Learned estimates of DFT results for real and hypothetical materials (not calculations).

RuAl(110) bonded to SiO₂(101) (α-cristobalite type) by ML-r2SCAN+rVV10 with HSE06 band edges → electron barrier height 3.71 eV
amorphous Y53Zn40Sr7 oxynitride with 20% N by ML-r2SCAN+rVV10 (remark: a learned potential made the glass) → formation energy -2.61 eV per atom
1L-WSSe (Se side down) in contact with In(101) by ML-r2SCAN+rVV10 → rigid work of separation 0.40 J m-2
1L-HfS₂ in contact with ZrC(100) by ML-r2SCAN+rVV10 → rigid work of separation 0.76 J m-2